Estimated by a model fitted to DFT

crystal; space group; case; functional; remark; result
zinc blende GaSb; -; migration of the La_{Ga}–V_{Ga} pair, triply positive; surrogate HSE06; -; migration barrier 2.11 eV
beta-Si3N4; -; As_{Si}-Ca_{Si} associate; surrogate HSE06; shallow levels aren't counted; transition level below conduction band (0/-1) 4.45 eV
4H-SiC; P63mc; Cu_{i}-O_{i} associate; estimated HSE06; shallow levels aren't counted; transition level above valence band (+1/-1) 2.14 eV
monoclinic HfO2; P21/c; Mo on Hf's site next to interstitial Cu; ML-HSE06; -; binding energy (positive if they attract) (Mo_Hf(-2) + Cu_i(-1) → Mo_Hf–Cu_i(-3)) 0.63 eV
bulk 2H-WSe2; -; Lu_{i} migration, triply positive; ML-r2SCAN; -; migration barrier 1.51 eV
quartz (SiO2); P3221; Li_{Si}-P_{Si} associate; ML-predicted HSE06; -; binding energy (positive if they attract) (Li_Si(+1) + P_Si(+1) → Li_Si–P_Si(+2)) 0.08 eV
B4 ZnO; -; Cu_{Zn}-Y_{Zn} associate; ML-HSE06; shallow levels aren't counted; transition level above valence band (+1/0) 2.23 eV
α-quartz GeO2; P3121; C on O's site next to Zr on Ge's site; surrogate HSE06; shallow levels aren't counted; transition level above valence band (+3/+2) 1.05 eV
hexagonal La2O3; P-3m1; C_{O}-In_{La} associate; ML-HSE06; -; binding energy (positive if they attract) (C_O(-1) + In_La(0) → C_O–In_La(-1)) 0.82 eV
tetragonal SnO; -; migration of the As_{O}–V_{O} pair, singly negative; ML-HSE06; -; migration barrier 2.3 eV
Mo; Im-3m; K migration by the vacancy mechanism, bcc, on Mo's site, paired with a vacancy of Mo; ML-r2SCAN; -; migration barrier 1.85 eV
beta-Ga2O3; C2/m; Be_{Ga}-Na_{i} associate; ML-estimated HSE06; -; binding energy (positive if they attract) (Be_Ga(0) + Na_i(+1) → Be_Ga–Na_i(+1)) 0.47 eV
ZnSe; F-43m; Be migration by the interstitial mechanism, zinc-blende, charge 0; ML-predicted HSE06; -; migration barrier 0.75 eV
h-BN; -; C_{B}-F_{N} associate; surrogate HSE06; shallow levels aren't counted; transition level below conduction band (0/-1) 1.78 eV
HfSiO4; I41/amd; As_{Hf}-Cu_{Si} associate; ML-HSE06; -; binding energy (positive if they attract) (As_Hf(-3) + Cu_Si(-3) → As_Hf–Cu_Si(-6)) -1.81 eV
wurtzite GaN; -; Ta_{Ga}-V_{N} associate; surrogate HSE06; -; binding energy (positive if they attract) (Ta_Ga(0) + v_N(-1) → Ta_Ga–v_N(-1)) 2.19 eV